Formula; Space group; Theory; Estimated bandgap volume deformation potential α_V [eV]
Ba3ZrTi2O9; P-3m1; ML-r²SCAN; -3.0
MnP7O15; P1; ML-r²SCAN+U; 1.0
AgAsSeO6; Cmc21; ML-r²SCAN; 1.2
La21Nb13O26; Amm2; ML-r²SCAN+U; -0.1
Cs2Gd6N2Te7; C2/m; ML-r²SCAN+rVV10; 2.2
LaScOS2; Pca21; ML-r²SCAN; 2.5
LiGaB6; Cmce; ML-r²SCAN; 1.3
CuCdAlTe3; Cm; ML-r²SCAN; -4.4
K3VCl6; C2/c; ML-r²SCAN+U+rVV10; 0.7
Al3VO7; R3; ML-r²SCAN; -0.9
LaCeGd3Bi3O16; P-4; ML-r²SCAN+U+rVV10; -2.3
Ga2SnTiTe6; Fdd2; ML-r²SCAN+rVV10; 1.8